Estimates from a network trained on simulations for materials that may not exist (not calculations)

ML-r2SCAN predicts that ThNi6Si (P4/mmm) has an interband ε2 (5 eV) of 9.2.
ML-r2SCAN+rVV10 gives Th9P4Se2 (Cmmm) an interband ε2 (5 eV) of 8.10.
ML-r2SCAN+rVV10 gives Ba<sub>6</sub>NiPt<sub>2</sub> (C2/m) an interband ε2 (5 eV) of 3.09.
ML-r2SCAN predicts that TiRuIrIn (Amm2) has an interband ε2 (5 eV) of 10.6.
ML-r2SCAN gives Na<sub>5</sub>Ca<sub>2</sub>Ga<sub>2</sub>AgRh<sub>2</sub> (P4/mbm) an interband ε2 (5 eV) of 2.59.
ML-r2SCAN predicts that Y2Co2Cu (C2/c) has an interband ε2 (5 eV) of 6.02.
ML-r2SCAN gives Sc<sub>4</sub>BGaAl<sub>2</sub> (Immm) an interband ε2 (5 eV) of 6.89.
ML-r2SCAN predicts that NaZr2Nb2HgAs3 (Cmcm) has an interband ε2 (5 eV) of 9.6.
ML-r2SCAN predicts that MgNi<sub>2</sub>Sb<sub>2</sub> (I4/mmm) has an interband ε2 (5 eV) of 8.48.
ML-r2SCAN predicts that Hf<sub>11</sub>Zr<sub>12</sub>Ge<sub>3</sub>Se<sub>4</sub>N<sub>19</sub> (P4<sub>2</sub>/n) has an interband ε2 (5 eV) of 7.01.
ML-r2SCAN predicts that ZrRu<sub>2</sub>IrLu (P4/mmm) has an interband ε2 (5 eV) of 12.9.
ML-r2SCAN predicts that Y<sub>8</sub>Ga<sub>4</sub>GeC<sub>4</sub> (Cmcm) has an interband ε2 (5 eV) of 7.30.